Gd3Au intermetallic (space group I4/mmm) | ML-DFT-PBEsol | modulus of elasticity in shear: 21.4 GPa
NiV2F12 (nickel vanadium fluoride) (space group P-1) | ML-DFT-HSE06 | electronic contribution to the dielectric constant: 2.67
amorphous Al–Na–B–Bi–O (18 at.% Al, 12.6 at.% Na, 12.2 at.% B, 2.3 at.% Bi and 55 at.% O) | ML-r²SCAN+rVV10 (remark: a learned potential made the glass) | ρ: 2.88 g/cm³
hexagonal ZnS (10-10) [4H polytype] deposited on tetragonal SnO2 (100) | ML-r²SCAN+rVV10 with HSE06 band edges | hole barrier from the film into the substrate: 2.06 eV